Neural-network predictions for materials that may not exist (not first-principles results).

[ML-DFT-r2SCAN] amorphous HfSiO4 with a Sr overlayer (remark: a learned potential made the glass; this method failed a lab check): effective work function = 3.63 eV
[ML-r2SCAN+rVV10] amorphous Si0.41Al0.23Li0.21B0.15O1.495 (remark: a learned potential made the glass): formation energy = -2.88 eV/atom
[ML-DFT-r2SCAN] amorphous ZrO2 with an AlW overlayer, interfacial oxygen 4.5 nm⁻² (remark: a learned potential made the glass; this method failed a lab check): effective work function = 3.81 eV
[ML-DFT-PBEsol] Y8B9Pd2 [P63/mmc], (20-21) surface: work function = 3.16 eV
[ML-DFT-r2SCAN] Sc4Rh2PdSn [R-3m, no. 166]: shear modulus = 34.5 GPa
[an ML model of a dielectric-dependent hybrid + spin-orbit coupling] CaSnO3/YScxIn1−xO3 (x = 0.75), strained to K0.5Ag0.5NbO3 (001) (remark: this method failed a lab check): electron barrier from the first layer into the second = 2.55 eV
[ML-DFT-HSE06] ZnAl2O4 [Fd-3m, no. 227], Cl_{O} (remark: further charges may be stable): transition level above valence band (+1/0) = 5.89 eV
[ML-DFT-r2SCAN] Y8MoCSeS2 [Cmcm]: bulk modulus = 74 GPa